Machine-learning estimates, not calculations

{"compound": "I4/mmm MoSi2(110) on P63/mmc Cd(0001)", "method": "ML-predicted r2SCAN+rVV10", "work of separation per unit area [J/m²]": 1.6}
{"compound": "FeCo(110) (Pm-3m)/WO3(001) (P4/nmm)", "method": "ML-predicted r2SCAN+rVV10", "remark": "this method failed a lab check: work of separation", "work of separation per unit area [J/m²]": 1.2}
{"compound": "Fm-3m Ca(111) on Fm-3m YP(100)", "method": "ML-predicted r2SCAN+rVV10", "work of separation per unit area [J/m²]": 1.1}
{"compound": "TiSi-terminated Mn5Si3-structured Ti5Si3(10−11) covered by CuAu(101)", "method": "ML-predicted r2SCAN+rVV10", "remark": "this method has passed no lab check, and failed one on pairs that react", "interface separation energy [J/m²]": 3.2}
{"compound": "ZnSnP2(110) (I-42d)/LaCrO3(001) (Pnma)", "method": "ML-predicted r2SCAN+rVV10", "work of separation per unit area [J/m²]": 1.6}
{"compound": "Ti3B4(001) (Immm)/Pd3S(111) (Cmcm)", "method": "ML-predicted r2SCAN+rVV10", "work of separation per unit area [J/m²]": 4.6}
{"compound": "Fe(110) (Im-3m)/CaSO4(100) (Cmcm)", "method": "ML-predicted r2SCAN+rVV10", "remark": "this method failed a lab check: work of separation", "work of separation per unit area [J/m²]": 0.6}
{"compound": "α-MoB-structured MoB(110) covered by Sc(0001)", "method": "ML-predicted r2SCAN+rVV10", "remark": "this method has passed no lab check, and failed one on pairs that react", "interface separation energy [J/m²]": 4}
{"compound": "ThGe(100) (Fm-3m)/W5Si3(100) (I4/mcm)", "method": "ML-predicted r2SCAN+rVV10", "work of separation per unit area [J/m²]": 2.2}
{"compound": "delafossite-structured PtCoO2(01−12) covered by Cr(110)", "method": "ML-predicted r2SCAN+rVV10", "remark": "this method has passed no lab check, and failed one on pairs that react", "interface separation energy [J/m²]": 3.7}
{"compound": "P4/nmm AgLaOS(001) on P21/c Ca3WO6(001)", "method": "ML-predicted r2SCAN+rVV10", "work of separation per unit area [J/m²]": 1.5}
{"compound": "Sn-terminated 211 MAX-structured Ti2SnC(0001) covered by Re(0001)", "method": "ML-predicted r2SCAN+rVV10", "remark": "this method has passed no lab check, and failed one on pairs that react", "interface separation energy [J/m²]": 3.4}